Properties predicted by machine learning for real and hypothetical materials:

With ML-DFT-HSE06, we obtain for Ca2Si2O5(OH)2·H2O [Fdd2] an ε∞ of 2.60.

Calculations on Sn7GeSe16 [R-3m] with ML-DFT-HSE06 yield an ε∞ of 9.0.

With ML-DFT-r2SCAN, we obtain for B3GaN4 [Cm] an ε∞ of 4.69.

Calculations on Lu4O4Se3 [Amm2] with ML-DFT-HSE06 yield an ε∞ of 7.30.

With ML-DFT-HSE06, we obtain for CdZr2O5 [Cmcm] an ε∞ of 3.69.

Calculations on CuGaF3 [Pnma] with ML-DFT-HSE06 yield an ε∞ of 3.12.

Calculations on SrCd(SO4)2 [P-3] with ML-DFT-HSE06 yield an ε∞ of 2.61.

With ML-DFT-HSE06, we obtain for Ba2MnO4 [I4/mmm] an ε∞ of 5.36.